Output of a DFT surrogate for known or invented materials:

When 1L-SnS in contact with As(011̄2) is calculated with ML-r2SCAN+rVV10, the ideal work of separation (unrelaxed) is 0.41 J/m². When monolayer GaS on Bi(0001) is calculated with ML-r2SCAN+rVV10, the ideal work of separation (unrelaxed) is 0.21 J/m². We ran ML-r2SCAN+rVV10 on 1L-GaSe in contact with RuAl(110) and found that its ideal work of separation (unrelaxed) is 1.09 J/m². We ran ML-r2SCAN+rVV10 on monolayer TiS3 on Os(0001) and found that its ideal work of separation (unrelaxed) is 2.99 J/m². When monolayer GeS on Nb(110) is calculated with ML-r2SCAN+rVV10, the ideal work of separation (unrelaxed) is 4.92 J/m². When 1L-PtS₂ in contact with ZrSiS is calculated with ML-r2SCAN+rVV10, the ideal work of separation (unrelaxed) is 0.28 J/m². When 1L-GeS in contact with Sb(0001) is calculated with ML-r2SCAN+rVV10, the ideal work of separation (unrelaxed) is 0.32 J/m². We ran ML-r2SCAN+rVV10 on 1L-BiOI in contact with Sb(011̄2) and found that its ideal work of separation (unrelaxed) is 0.27 J/m². When 1L-Bi₂Te₃ in contact with Pb(100) is calculated with ML-r2SCAN+rVV10, the ideal work of separation (unrelaxed) is 0.39 J/m². When 1L-MoTe₂ in contact with Nb₂CS₂ is calculated with ML-r2SCAN+rVV10, the ideal work of separation (unrelaxed) is 0.36 J/m². When 1L-Bi₂Te₃ in contact with 1T-TaS₂ is calculated with ML-r2SCAN+rVV10, the ideal work of separation (unrelaxed) is 0.28 J/m². When 1L-GaS in contact with Pt(111) is calculated with ML-r2SCAN+rVV10, the ideal work of separation (unrelaxed) is 0.82 J/m². We ran ML-r2SCAN+rVV10 on 1L-GaTe in contact with RuO₂(110) and found that its ideal work of separation (unrelaxed) is 0.40 J/m². We ran ML-r2SCAN+rVV10 on 1L-Bi₂Te₃ in contact with PtTe₂ and found that its ideal work of separation (unrelaxed) is 0.28 J/m². We ran ML-r2SCAN+rVV10 on 1L-h-BN in contact with TiC(100) and found that its ideal work of separation (unrelaxed) is 0.40 J/m². When 1L-SnS in contact with NiSi₂(110) is calculated with ML-r2SCAN+rVV10, the ideal work of separation (unrelaxed) is 0.62 J/m².